Predictions of a model fitted to DFT for materials that may not exist (not first-principles results)

With ML-HSE06, we obtain for orthorhombic N3WY in #33 an estimated band gap of 2.06 eV. With ML-HSE06, we obtain for monoclinic Br4InMn in #10 an estimated band gap of 1.07 eV. Calculations on monoclinic Be7Cd16MgS24 in #6 with ML-DD-r2SCANH with spin-orbit coupling yield an estimated band gap of 3.43 eV. Calculations on orthorhombic La2Se2SnTe2 in #62 with ML-HSE06 yield an estimated band gap of 1.26 eV. Calculations on TbCdSbO in P4/nmm with ML-HSE06 (remark: 4f levels left out) yield an estimated band gap of 1.23 eV. With an ML model of an optimally tuned hybrid, we obtain for rhombohedral F15InZr3 in #167 an estimated band gap of 10.63 eV. With ML-HSE06, we obtain for cubic Al2O2Sr5 in #199 an estimated band gap of 0.00 eV. Calculations on cubic AsCoS in #198 with ML-GW (G0W0 from r2SCAN) yield an estimated band gap of 1.46 eV. Calculations on hexagonal BiO5Re in #193 with ML-HSE06 yield an estimated band gap of 3.01 eV. Calculations on triclinic Na2PdSe4Sn in #2 with ML-DD-RSH-CAM with spin-orbit coupling yield an estimated band gap of 2.08 eV. With ML-HSE06, we obtain for Li31MnO8SeCl15 in Cm an estimated band gap of 4.27 eV. Calculations on monoclinic C2KLaO6 in #15 with ML-HSE06 yield an estimated band gap of 6.36 eV. With ML-HSE06, we obtain for tetragonal Br2F4Fr2Sn in #139 an estimated band gap of 4.90 eV. With ML-HSE06, we obtain for orthorhombic Se4SrTb2 in #62 (remark: 4f levels left out) an estimated band gap of 2.14 eV. With ML-HSE06, we obtain for orthorhombic CrO4RbZr in #62 an estimated band gap of 4.11 eV. Calculations on K2Na2Ru2Br10O in P-1 with ML-HSE06 yield an estimated band gap of 1.43 eV. Calculations on orthorhombic B6Pd12Sc in #36 with ML-HSE06 yield an estimated band gap of 0.00 eV. Calculations on orthorhombic ordered RbCs0.5Li0.5O in #72 with ML-HSE06 yield an estimated band gap of 3.04 eV. Calculations on hexagonal ordered CsCd0.5Zn0.5P in #187 with ML-HSE06 yield an estimated band gap of 0.92 eV. Calculations on monoclinic F7HfSm in #4 with ML-HSE06 (remark: 4f levels left out) yield an estimated band gap of 9.22 eV. Calculations on triclinic Ga2O24P6SnV3 in #1 with ML-HSE06 yield an estimated band gap of 1.57 eV. With ML-DD-r2SCANH with spin-orbit coupling, we obtain for monoclinic ordered AgGaSe1.5S0.5 in #5 an estimated band gap of 1.89 eV. With ML-HSE06, we obtain for monoclinic CaHf2NiO6 in #15 an estimated band gap of 5.15 eV. Calculations on Rb2TlInS4 in I-4 with ML-HSE06 yield an estimated band gap of 2.47 eV.